Estimates from a network trained on simulations for known or invented materials (not first-principles results):

When amorphous Si0.84Sr0.16O1.06N0.52 is calculated with ML-hybrid DFT (HSE06) (remark: a learned potential made the glass), the predicted gap with tail states is 4.36 eV. We ran ML-hybrid DFT (HSE06) on amorphous Ge18Sb3Te71Se8 (at.%) (remark: a learned potential made the glass) and found that its predicted bandgap energy with band tails omitted is 1.31 eV. When amorphous Ga17Si32Sb16S35 (at.%) is calculated with ML-r²SCAN+D3 (remark: a learned potential made the glass), the predicted bandgap energy with band tails omitted is 1.55 eV. When amorphous Ga27As39Se34 (at.%) is calculated with ML-r²SCAN+D3 (remark: a learned potential made the glass), the predicted bandgap energy with band tails omitted is 1.65 eV. When amorphous Si0.59La0.33Sr0.05Y0.03O1.4N0.25 is calculated with ML-hybrid DFT (HSE06) (remark: a learned potential made the glass), the predicted gap with tail states is 4.73 eV. We ran ML-hybrid DFT (HSE06) on amorphous (MgO)0.773(Ta2O5)0.136(SiO2)0.091 (remark: a learned potential made the glass) and found that its predicted gap with tail states is 5.03 eV. We ran ML-hybrid DFT (HSE06) on amorphous Si0.4Ta0.35Y0.25O1.25N0.53 (remark: a learned potential made the glass) and found that its predicted gap with tail states is 3.73 eV. When amorphous Si76Y19Al5 oxynitride with 36% N is calculated with ML-DFT (r2SCAN) (remark: a learned potential made the glass), the predicted gap with tail states is 3.58 eV. When amorphous Te78Y13La6Ta3 oxide is calculated with ML-hybrid DFT (HSE06) (remark: a learned potential made the glass), the predicted gap with tail states is 3.59 eV. When amorphous As22Se78 (at.%) is calculated with ML-hybrid DFT (HSE06) (remark: a learned potential made the glass), the predicted bandgap energy with band tails omitted is 2.16 eV. We ran ML-hybrid DFT (HSE06) on amorphous Si84Al16 oxynitride with 24% N (remark: a learned potential made the glass) and found that its predicted gap with tail states is 4.97 eV. We ran ML-r²SCAN+D3 on amorphous Ge5As27Te23Se37S8 (at.%) (remark: a learned potential made the glass) and found that its predicted bandgap energy with band tails omitted is 1.42 eV.